At the ML-r2SCAN+rVV10 with HSE06 band edges level, the copper(111)–ML tin selenide interface (remark: this method failed a lab check) shows a Schottky barrier Φ_n of 0.71 eV.